# ML estimates for real and hypothetical materials (not simulated directly)

Compound & Method & Remark & Valence offset (film less substrate) [eV] \\
\hline
SiO2 (101) [I-42d] with a BaCu2O2 (100) [I41/amd] overlayer, fit 2 & ML-r2SCAN+rVV10 with HSE06 band edges & - & 4.4 \\
BaF2 (111) [Fm-3m] with a Ca2SnO4 (111) [Pbam] overlayer & ML-r2SCAN+rVV10 with HSE06 band edges & - & 2.9 \\
BiPO4 (0001) [P3121] with a MgAl2Se4 (0001) [R-3m] overlayer & ML-r2SCAN+rVV10 with HSE06 band edges & - & 2.3 \\
Ba2TiO4 (001) [P21/c] with a TbN (100) [Fm-3m] overlayer, fit 2 & ML-r2SCAN+rVV10 with HSE06 band edges & 4f levels left out & 2.7 \\
In2Si2O7 (110) [C2/m] with a Zn2SiO4 (11-20) [R-3] overlayer & ML-r2SCAN+rVV10 with HSE06 band edges & - & 0.5 \\
Lu2WO6 (100) [P2/c] with a Cu3VSe4 (110) [P-43m] overlayer & ML-r2SCAN+rVV10 with HSE06 band edges & - & 3.1 \\
Ba2SnO4 (001) [I4/mmm] with an InGaSb2 (100) [P-4m2] [zincblende (110)] overlayer & ML-r2SCAN+rVV10 with HSE06 band edges & - & 2.6 \\
P-62m CaAgAs(10-10) on P42/mnm SnO2(100) & ML-r2SCAN+rVV10 with HSE06 band edges & - & 3.7 \\
CdAl2Te4 (100) [I-4] with a Ba2SnO4 (001) [I4/mmm] overlayer & ML-r2SCAN+rVV10 with HSE06 band edges & - & 0.8 \\
WS2 (0001) [P63/mmc] with a MgF2 (100) [P42/mnm] overlayer & ML-r2SCAN+rVV10 with HSE06 band edges & - & -5.9 \\
F-43m CdS(110) on Pm-3m UO3(100) & ML-r2SCAN+rVV10 with HSE06 band edges & - & 0.9 \\
Fm-3m BaTe(100) on P42/mnm GeO2(100) & ML-r2SCAN+rVV10 with HSE06 band edges & - & 3.3 \\
I-42d CdSiAs2(101) on Fd-3m Ge(100) & ML-r2SCAN+rVV10 with HSE06 band edges & - & -0.6 \\
AgYTe2 (100) [P-421m] with a CaF2 (111) [Fm-3m] overlayer & ML-r2SCAN+rVV10 with HSE06 band edges & - & -5.1 \\
F-43m ZnS(110) on Fd-3m Ge(110), fit 2 & ML-r2SCAN+rVV10 with HSE06 band edges & - & -2.2 \\
P4/nmm PrOI(001) on Fd-3m Ge(111) & ML-r2SCAN+rVV10 with HSE06 band edges & 4f levels left out & -2.3 \\
K3P (10-10) [P63/mmc] with a Bi2Te2Se (0001) [R-3m] overlayer & ML-r2SCAN+rVV10 with HSE06 band edges & - & -0.7 \\
SbI3 (10-11) [R-3] with a SrTiO3 (100) [Pm-3m] overlayer & ML-r2SCAN+rVV10 with HSE06 band edges & - & -1.1 \\
Fd-3m ZnFe2O4(100) on P-3m1 CaMg2N2(0001) & ML-r2SCAN+rVV10 with HSE06 band edges & - & -1.3 \\
Ca3BN3 (110) [P4/mmm] with an As2O5 (110) [P212121] overlayer & ML-r2SCAN+rVV10 with HSE06 band edges & - & -3.3 \\
MoTe2 (0001) [P63/mmc] with a BiGaO3 (001) [Pcca] overlayer & ML-r2SCAN+rVV10 with HSE06 band edges & - & -1.9 \\
InAs (110) [F-43m] with a CaSnO3 (010) [Pnma] overlayer, fit 2 & ML-r2SCAN+rVV10 with HSE06 band edges & - & -2.7 \\
As2Te3 (201) [C2/m] with a BeTe (110) [F-43m] overlayer & ML-r2SCAN+rVV10 with HSE06 band edges & - & -0.2 \\
P41212 TeO2(110) on I-42m Cu2CdGeSe4(001) & ML-r2SCAN+rVV10 with HSE06 band edges & - & -1.7 \\